Approximate values from a learned model for known or invented materials.

According to ML-r²SCAN, orthorhombic mercury tantalum oxide (HgTa2O6) (Pnma) (temp. 300 K) has an isotopically pure lattice thermal conductivity of 3.21 W/(m K).
At the ML-HSE06 level, a (01-12)-oriented rhombohedral Zn2P2Te6 surface (R-3) (from the bulk band edges) shows an ionization potential of 5.41 eV.
At the ML-r2SCAN+rVV10 level, CaAg (111) covered by V2AlC (0001) (remark: this method failed a lab check) shows a work of separation of 2.65 J/m².
At the ML-r2SCAN+rVV10 level, AuBr (001) covered by Nb3Au (111) (remark: this method failed a lab check) shows a work of separation of 2.30 J/m².
At the ML-r²SCAN level, a (110)-oriented surface of cubic MgPd2Ti intermetallic (Fm-3m) shows a work function of 4.14 eV.
At the ML-r2SCAN+rVV10 with HSE06 band edges level, Al(001) on TiO2-ended SrTiO3(001) (cubic perovskite structure) shows an electron barrier of 0.05 eV.
According to ML-r²SCAN, a (131)-oriented surface of monoclinic Fe7Mg intermetallic (C2/m) has a work function of 4.40 eV.
At the ML-r²SCAN level, a (10-10)-oriented surface of hexagonal zirconium copper nitride (Zr2CuN) (P63/mmc) shows a surface energy of 1.49 J/m2.
According to ML-r2SCAN+rVV10, a (20-1)-oriented monoclinic PtGeSe3 surface (C2/m) (from the bulk band edges) has an ionization potential of 5.52 eV.
At the ML-r²SCAN level, LaSc10Ga2Ag15 (Pm) shows a formation energy of -0.28 eV/atom.
According to ML-r2SCAN+rVV10 with HSE06 band edges, the Pd3Sn (111)/In4Se3 (010) interface (remark: this method failed a lab check) has an electron barrier of 0.19 eV.
According to ML-r²SCAN, tetragonal barium cobalt oxide (BaCo6O12) (P4/n) (temp. 300 K) has an isotopically pure lattice thermal conductivity of 12.9 W/(m K).